Values estimated by a neural network for possibly hypothetical materials

ML-DFT (r2SCAN) predicts that the (001) surface of Al2VZn8Cu2S13 [C2] has a surface energy σ of 0.6 J m⁻².
ML-r2SCAN+rVV10 gives amorphous Se69Te31 (remark: a learned potential made the glass) a formation energy per atom (E_form) of 0.1 eV per atom.
ML-r2SCAN+U+rVV10 predicts that C12H16F3TlGeO15 [P1] has an estimated bandgap of 4.3 eV.
ML-r2SCAN+rVV10 predicts that amorphous Al42Y39Ta19 oxide (remark: a learned potential made the glass) has a formation energy per atom (E_form) of -3.5 eV per atom.
ML-r2SCAN+rVV10 gives monolayer PbI2 on Co(10-10) a W_ad (unrelaxed) of 0.6 J m⁻².
ML-r2SCAN+rVV10 predicts that the (100) surface plane of Cs2Sn2Se3 [P213] has an ionisation energy of 3.9 eV.
ML-r2SCAN+rVV10 with HSE06 band edges predicts that P6/mmm BaAg5 (0001)/P-3m1 CaMg2Bi2 (10-11) (remark: this method failed a lab check) has an E_c − E_F at the interface of 0.6 eV.
ML-r2SCAN+rVV10 predicts that CsSc12Te15 [P-62m] has a ΔE_f of -1.4 eV per atom.
ML-DFT-PBEsol predicts that SeZr2SnO6 [Pmn21] has a K_0 of 89 GPa.
ML-DFT (r2SCAN) predicts that ZrB12 on CdTe(001) has a specific interface energy γ_i of 1.6 J m⁻².
ML-DFT (r2SCAN) gives the (101) surface plane of Ca5Au2O8 [I4/mmm] an ionisation energy of 5.2 eV.
ML-DFT (r2SCAN) predicts that a neutral missing nickel atom (v_Ni) in BaNi2Rh [R-3m] (Ni-rich) has an E_f of 0.7 eV.
ML-DFT (r2SCAN) gives Hf2Ir5Sb [Pbam] a ΔE_f of -0.8 eV per atom.
ML-r2SCAN+rVV10 predicts that a neutral missing selenium atom (v_Se) in Mg2In2Se5 [P-3m1] (Se-rich) has an E_f of 1.5 eV.
ML-DFT (r2SCAN) gives the interface between Hf2Ni and AlSb (001) a specific interface energy γ_i of 0.4 J m⁻².
ML-hybrid DFT (HSE06) gives Sr on Na's site in NaBH4 [P42/nmc] (remark: further charges may be stable) an E(0/-) - E_VBM of 7.4 eV.
ML-r2SCAN+rVV10 with HSE06 band edges gives Sc (10-10)/MoSe2 monolayer (remark: this method failed a lab check) an E_c − E_F at the interface of 1.0 eV.
ML-DFT (r2SCAN) predicts that Ge3B2Ir3S6 [P-1] has a K_0 of 124 GPa.
ML-r2SCAN+rVV10 with HSE06 band edges gives Ta (110)/arsenene monolayer (remark: this method failed a lab check) an E_c − E_F at the interface of 1.0 eV.
ML-r2SCAN+rVV10 predicts that P63/mmc Mo2GaC (10-10)/Pn-3m SiC2N4 (110) (remark: this method failed a lab check) has an interfacial work of separation of 0.6 J m⁻².
ML-r2SCAN+rVV10 predicts that amorphous Sn0.88Zn0.12O1.88 (remark: a learned potential made the glass) has a mass per unit volume of 6.5 g/cm3.
ML-r2SCAN+rVV10 gives amorphous SiO2-TiO2-WO3-Al2O3 (26.8 mol% TiO2, 24.7 mol% WO3 and 3.1 mol% Al2O3, balance SiO2) (remark: a learned potential made the glass) an elastic modulus (E) of 54 GPa.
ML-r2SCAN+D3 gives amorphous Si24Sb12Ga4Te60 (remark: a learned potential made the glass) a formation energy per atom (ΔE_f) of 0.0 eV per atom.
ML-hybrid DFT (HSE06) predicts that BaHfBr6 [Pmma] has an estimated bandgap of 3.7 eV.
ML-r2SCAN+rVV10 on a learned potential's paths gives Te migration by the vacancy mechanism in La14Sm2Te21S3 [P-1] (charge: -2, path: the easiest) a migration barrier of 1.3 eV.
ML-DFT (r2SCAN) gives amorphous Al44Ta32As24 oxide (remark: a learned potential made the glass) a formation energy per atom (ΔE_f) of -2.8 eV per atom.
ML-r2SCAN with HSE06 band edges predicts that substitutional fluorine on the lanthanum site (F_La) in LaVON2 [P1] (remark: further charges may be stable) has an E(+/0) - E_VBM of 0.6 eV.
ML-DFT (r2SCAN) gives NaZnSiO3(OH) [P212121] a valence-band hole effective mass of 6 m₀.
ML-r2SCAN with HSE06 band edges predicts that the interface between Hf5Si3 and CdZnTe2 (001) (remark: this method failed a lab check) has an E_c − E_F at the interface of 0.7 eV.
ML-DFT (r2SCAN) predicts that the (112) surface plane of Y3Ta2N6 [I4/mmm] has a surface energy σ of 1.5 J m⁻².
ML-r2SCAN on a learned potential's paths gives cobalt diffusing interstitially in ErCoSi [Pnma] (path: the easiest) a migration barrier of 1.1 eV.
ML-DFT (r2SCAN) predicts that amorphous Zr44Ga30Ti19Mo7 oxide (remark: a learned potential made the glass) has a static k value of 20.